A fitted model's guesses for known or invented materials (not calculations).

LiPdGaF6 [P-31c] was studied in ML-r2SCAN and HSE06, where its electronic polarisability equals 8 Å³ per formula unit.

monoclinic Ba₆Sr₁₀Ti₇Mn₂Ge₇O₄₈ [P2₁] was studied in ML-r2SCAN+U, where its Debye temperature of the mean phonon frequency equals 634 K.

Within ML-r2SCAN, orthorhombic ordered TlSe₀.₅S₀.₅ [Fmmm] is found to have a states at the Fermi level of 0.026 per eV per atom.

Within ML-r2SCAN, trigonal Ag₃GaAl₆ [P-3m1] is found to have an elastic constant (C44) of 32 GPa.